Machine-learning estimates for real and hypothetical materials:

LiNb3O8 (space group C2/c, No. 15) / ML-r²SCAN / high-frequency dielectric constant ε_∞: 5.13
LaMnInS3 (space group Pnma, No. 62) / ML-r²SCAN / r2SCAN-calculated ε_inf: 7.88
Ba5Bi2OS (space group P4/mmm, No. 123) / ML-r²SCAN / high-frequency dielectric constant ε_∞: 7.89
PdIn6Ga2O8 (space group Fm-3m) / ML-HSE / high-frequency dielectric constant ε_∞: 6.00
LaVO4 (space group P2/c) / ML-r²SCAN / high-frequency dielectric constant ε_∞: 4.71
C8H16Au2N8Ni (space group C2/m, No. 12) / ML-r²SCAN / high-frequency dielectric constant ε_∞: 3.22
Ba2GdPaO6 (space group Fm-3m, No. 225) / ML-r²SCAN / high-frequency dielectric constant ε_∞: 4.07
Tl4Sn2Ge2PbS13 (space group P-1, No. 2) / ML-r²SCAN / r2SCAN-calculated ε_inf: 6.64